Values estimated by a neural network (not simulated directly).

We ran ML-r²SCAN on tetragonal ordered IrGa₀.₂In₀.₈ (space group P4/mmm) and found that its rms Fermi velocity is 7.69 ×10⁵ m/s.

We ran ML-r²SCAN on rhombohedral IrLa₂Sr (space group R3m) and found that its rms Fermi velocity is 3.39 ×10⁵ m/s.